# Surrogate-model predictions for materials that may not exist (not first-principles results)

ML-DFT-r2SCAN gives Sc4RuRh3 (space group I-42m) a solar absorptance αs (opaque) of 40.7 %.

ML-DFT-r2SCAN predicts that Fe4VRh5 (space group #123) has a solar absorptance αs (opaque) of 38.4 %.

ML-DFT-r2SCAN predicts that CaIr2 (space group #194) has a solar absorptance αs (opaque) of 36.6 %.

ML-DFT-r2SCAN gives ZnGa10Ag2Rh4 (space group #65) a solar absorptance αs (opaque) of 39.4 %.

ML-DFT-r2SCAN predicts that ScGa2Al (space group #123) has a solar absorptance αs (opaque) of 35.6 %.

ML-DFT-r2SCAN gives Lu4Co3Sr16 (space group P4/mmm) a solar absorptance αs (opaque) of 39.3 %.

ML-DFT-r2SCAN predicts that Pd20As7 (space group #131) has a solar absorptance αs (opaque) of 40.0 %.

ML-DFT-r2SCAN predicts that SrLaMg2 (space group #123) has a solar absorptance αs (opaque) of 40.3 %.

ML-DFT-r2SCAN gives Sr2Rh4HgGa3 (space group P-4m2) a solar absorptance αs (opaque) of 39.1 %.

ML-DFT-r2SCAN gives LaCoNiB2 (space group #119) a solar absorptance αs (opaque) of 46.3 %.

ML-DFT-r2SCAN predicts that Ba2Mg4HgIr2 (space group P63mc) has a solar absorptance αs (opaque) of 43.7 %.

ML-DFT-r2SCAN predicts that Y3Mg2Zr3Pd2 (space group Cmcm) has a solar absorptance αs (opaque) of 38.4 %.

ML-DFT-r2SCAN predicts that Al4SnC2N (space group #187) has a solar absorptance αs (opaque) of 50.6 %.

ML-DFT-r2SCAN gives Mg8AgAu2 (space group #71) a solar absorptance αs (opaque) of 24.2 %.

ML-DFT-r2SCAN predicts that Sc8ZrO6 (space group #148) has a solar absorptance αs (opaque) of 45.8 %.

ML-DFT-r2SCAN predicts that SrScPd6 (space group P4/mmm) has a solar absorptance αs (opaque) of 48.1 %.

ML-r2SCAN+rVV10 predicts that Y4TeS2O (space group #189) has a solar absorptance αs (opaque) of 48.2 %.

ML-DFT-r2SCAN predicts that Ga3Ag4Ge (space group P63/mmc) has a solar absorptance αs (opaque) of 18.9 %.

ML-DFT-r2SCAN predicts that NbNiGa (space group #63) has a solar absorptance αs (opaque) of 42.8 %.

ML-DFT-r2SCAN gives Ti2Rh3Ge (space group P-3m1) a solar absorptance αs (opaque) of 48.1 %.

ML-DFT-r2SCAN predicts that La2ScAg3Sn4 (space group #115) has a solar absorptance αs (opaque) of 45.4 %.

ML-DFT-r2SCAN gives Co2NiInC (space group #123) a solar absorptance αs (opaque) of 51.2 %.

ML-DFT-r2SCAN predicts that Mg4PdGa (space group #15) has a solar absorptance αs (opaque) of 23.7 %.

ML-DFT-r2SCAN gives ThPd6Au5 (space group #127) a solar absorptance αs (opaque) of 41.8 %.

ML-DFT-r2SCAN gives BaHf2Al10 (space group #63) a solar absorptance αs (opaque) of 36.0 %.

ML-DFT-r2SCAN predicts that Sr2Ca2Zn2Pd3Pt3 (space group #69) has a solar absorptance αs (opaque) of 44.3 %.

ML-DFT-r2SCAN predicts that Ca4Mg2Ag2Rh (space group #166) has a solar absorptance αs (opaque) of 29.1 %.

ML-DFT-r2SCAN predicts that La2TaRh3 (space group R-3m) has a solar absorptance αs (opaque) of 42.4 %.

ML-DFT-r2SCAN gives Ba2Mg6PdGa (space group #225) a solar absorptance αs (opaque) of 47.3 %.

ML-DFT-r2SCAN gives UIrGa2 (space group #11) a solar absorptance αs (opaque) of 44.1 %.

ML-DFT-r2SCAN predicts that BaSn2Ge6IrAu5 (space group #63) has a solar absorptance αs (opaque) of 38.9 %.

ML-DFT-r2SCAN gives ScHf2Ru3 (space group #123) a solar absorptance αs (opaque) of 47.4 %.